These calculated values have been blurred a little, so none is exact.

The approximate r2SCAN number for the pair binding energy ((Hf_Al–Si_Al)^{×} formed from Hf_Al′ + Si_Al^{•}, energy cost of separating the pair) of Si on the Al site adjacent to Hf on the Al site in theta-aluminum(III) oxide is 1.3 eV.
Question: For Al on Ga's site next to Fe on Ga's site in beta-Ga2O3 (C2/m), what is the pair binding energy (EF = Ev + Eg/2, energy cost of separating the pair) in approximate HSE06? Answer: 0.2 eV.
The short answer is that the approximate HSE06 (Ansatz, unrelaxed, k points: 2) electron injection barrier shift for sample 1 of the contact of amorphous Ti0.50Ge0.50 on germanium with Ge replaced by B at plane 3, site 2 (4 Ge neighbours) is about 0.51 eV.
Density functional theory with approximate HSE06+SOC puts the conduction band offset Ec(Si0.09375Ge0.90625) − Ec(Si0.9375Sn0.0625) for Si0.9375Sn0.0625/Si0.09375Ge0.90625 on Si(001) at about 0.3 eV.
The value we adopt for the approximate r2SCAN energy of segregation to the interface from within Si0.75Ge0.25 of H (interstitial) at the boundary between the Si0.75Ge0.25 layer and the underlying Si(110) (at a coverage of 0.6 × 10¹⁴ atoms cm⁻²) (remark: the alloy is an ordered stand-in) is -0.07 eV.
The (3+/2+) level relative to the valence band maximum that approximate HSE06 assigns to interstitial C adjacent to S on the C site in 4H-carborundum (remark: S_C–C_i(+3) is lower with its parts further apart; the host may rearrange around S_C–C_i(+3); S_C–C_i(+2) is lower with its parts further apart) is 1.2 eV.
The approximate r2SCAN metastable (0/-) level relative to the valence band maximum for La on the Zr site adjacent to Al on the Si site in zircon (ZrSiO4) is about -0.1 eV.
The predicted pair binding energy (neutral defects, energy cost of separating the pair) for an O monovacancy adjacent to Na on the Mg site in magnesium monoxide (MgO) (#225), using approximate HSE06, is about 4.22 eV.
In the case of a GaAs/Al0.625Ga0.375As0.375P0.625 heterostructure, (001) orientation, at the in-plane lattice constant of GaAs, the valence band offset Ev(GaAs) − Ev(Al0.625Ga0.375As0.375P0.625) from approximate HSE06+SOC is 0.68 eV.
The approximate r2SCAN+rVV10 with HSE06 band edges conduction band offset Ec(HfSeS) − Ec(MoSSe) for HfSeS on MoSSe is about -1.21 eV.
Question: For a divacancy (V2) in diamond-cubic germanium (#227) (remark: v_Ge–v_Ge(0) may not be converged), what is the relative energy of the most stable configuration found at 4.71 Å separation (q = 0, closest pair set to zero) in approximate r2SCAN? Answer: 1.53 eV.
This section concerns Si on Ga's site next to Si on Ga's site in wurtzite GaN (P63mc), whose relative energy of the most stable configuration found at 4.5 Å separation (q = +2, closest pair set to zero) in approximate r2SCAN is -0.41 eV.
For a Se monovacancy adjacent to P on the Se site in 2H-tungsten(IV) selenide, the approximate r2SCAN relative energy of the most stable configuration found at 4.68 Å separation (q = -1, closest pair set to zero) is -0.05 eV.
Evaluating the pair binding energy ((Be_B–V_N)^{••} formed from Be_B′ + V_N^{•••}, energy cost of separating the pair) for a N monovacancy adjacent to Be on the B site in cubic boron nitride (remark: v_N can rearrange into a lower defect) with approximate PBE0 gives about 2.3 eV.
System: vacancy-assisted diffusion of substitutional Sr on Hf sites in monoclinic hafnium(IV) oxide (#14, q = -6) (remark: The guest and the vacancy have formal charges of one sign, so they may repel, and be kept together only by the definition); functional: approximate r2SCAN; activation barrier for 3D migration (upper bound): 4.13 eV.
Checked the approximate r2SCAN+rVV10 W_sep for cubic MgTe2(100) with a cubic SrMg(111) overlayer (remark: this method failed a lab check: work of separation) and got about 2.8 J/m².
